Within ML-r2SCAN+U and HSE06, LaCu3Fe4O12 (Im-3) is found to have a static dielectric constant of 21.

the 4H-SiC–a-HfTiO<sub>4</sub> interface was studied in ML-r2SCAN with hybrid band edges (remark: a learned potential made the glass; this method failed a lab check), where its electron barrier equals 0.0 eV.

ordered Sr<sub>3</sub>Si<sub>0.5</sub>Sn<sub>1.5</sub>Ru<sub>2</sub> (Immm, #71) was studied in ML-r²SCAN, where its plasma frequency equals 2.3 eV.

Within ML-r²SCAN, CoIn<sub>3</sub>Mg<sub>14</sub>SbP<sub>3</sub> (P-6m2, #187) is found to have a formation energy of -0.3 eV/atom.

Within ML-r²SCAN, amorphous Sb47Hf7Ga23Ge23 (remark: a learned potential made the glass) is found to have a static dielectric constant of 26.

ordered Ca<sub>1.5</sub>Sr<sub>0.5</sub>MgSi<sub>2</sub>O<sub>7</sub> (Cm, #8) was studied in ML-r²SCAN, where its mean electron effective mass equals 0.5 m_e.

Within ML-r²SCAN, Pd<sub>7</sub>Rh (I4/mmm, #139) is found to have an estimated band gap of 0.0 eV.

Within ML-r²SCAN, Nb<sub>3</sub>Ta<sub>4</sub>Sc<sub>8</sub>N<sub>9</sub> (Cm, #8) is found to have a plasma frequency of 2.8 eV.

the HfOs–O-terminated diamond(111) interface was studied in ML-r²SCAN, where its interface energy equals -5.5 J/m².

the β-(In<sub>0.25</sub>Ga<sub>0.75</sub>)<sub>2</sub>O<sub>3</sub>/β-Al<sub>0.5</sub>In<sub>0.5</sub>GaO<sub>3</sub> heterojunction on β-Al<sub>0.25</sub>In<sub>0.25</sub>Ga<sub>1.5</sub>O<sub>3</sub>(001) was studied in an ML model of a dielectric-dependent hybrid + SOC (remark: this method failed a lab check), where its hole barrier from the first layer into the second equals -0.1 eV.

Within ML-r2SCAN on a learned potential's paths, Eu vacancy migration in FeEuTeO<sub>6</sub> (P-31c, #163) (ion charge: 3, path: the easiest) is found to have a migration barrier of 2.6 eV.

Within ML-GGA-PBEsol, Zn<sub>2</sub>Ba<sub>5</sub> (C2/c, #15) is found to have a phonon-limited resistivity at 300 K of 226 μΩ cm.